# ML estimates for materials that may not exist (not simulated directly)

With ML-r2SCAN+rVV10, we obtain for Ge2 O1 S1 [R3m, #160] (temperature: 300) an isotopically pure average lattice thermal conductivity at 300 K (r2SCAN, BTE) of 8 W/mK.
With ML-r2SCAN+U, we obtain for Cu2 Mg1 O8 P2 [P-1, #2] (at a temperature of 300 K) a lattice thermal conductivity κl in the absence of isotopic disorder of 7 W/mK.